{"compound": "monoclinic BaSi₈Sn₁₃Ge₃Se₁₂", "space_group": "Pm", "method": "ML-r²SCAN+rVV10", "remark": "without LO-TO splitting", "highest Γ-point phonon frequency [cm⁻¹]": 417}
{"compound": "Ag(111)/orthorhombic perovskite-type NaTaO₃(120) interface", "method": "ML-r²SCAN+rVV10 with HSE06 band edges", "electron injection barrier [eV]": 0.12}
{"compound": "monoclinic Cs₂RhCl₄F₂", "space_group": "C2/m", "method": "ML-r²SCAN+rVV10", "hole mass [mₑ]": 5.5}
{"compound": "monoclinic In₂SiS₄", "space_group": "C2/m", "system": "native sulfur interstitial", "method": "ML-hybrid DFT (HSE06)", "remark": "further charges may be stable", "(+/0) charge transition level above the VBM [eV]": 0.24}